1. Co(0001) bonded to CuAl2-structured Ta₂B(101): ML-r2SCAN+rVV10 (remark: this method failed a lab check) interface separation energy 4.61 J m-2
2. amorphous W₅₅La₄₅: ML-r²SCAN (remark: a learned potential made the glass) ΔE_f 0.39 eV atom⁻¹
3. NbMoO₂Br₄ (C2/c), (001) surface, from the bulk band edges: ML-HSE06 ionization energy 6.63 eV
4. ordered ZnTe₀.₂₅S₀.₇₅ (Pm): ML-r2SCAN+rVV10 bulk elastic modulus 70 GPa
5. amorphous 70.3WO₃-21.6SiO₂-8.1B₂O₃ (mol%): ML-r2SCAN+rVV10 (remark: a learned potential made the glass) mass density (ρ) 4.52 g cm⁻³
6. Al0.5625Ga0.4375Sb/InN on GaSb(001): ML-HSE06 + spin-orbit coupling (remark: this method failed a lab check) E_c(InN) - E_c(Al₀.₅₆₂₅Ga₀.₄₃₇₅Sb) -1.43 eV
7. amorphous Si₂₄Ge₁₅Te₂₉Se₃₂: ML-r2SCAN+rVV10 (remark: a learned potential made the glass) mass density (ρ) 4.11 g cm⁻³
8. Zn(0001) bonded to ZrO2-ended cubic perovskite-structured BaZrO₃(001): ML-r2SCAN+rVV10 (remark: this method failed a lab check) interface separation energy 0.78 J m-2